{"compound": "non-crystalline In27Se73 (at.%)", "method": "ML-r2SCAN with HSE06's shift", "remark": "a learned potential made the glass; this method failed a lab check", "predicted optical gap E_opt from Tauc extrapolation [eV]": 1.30}
{"compound": "Mg2In3YS8", "space_group": "R-3m", "method": "ML-DFT-r2SCAN", "electron band mass [m0]": 0.33}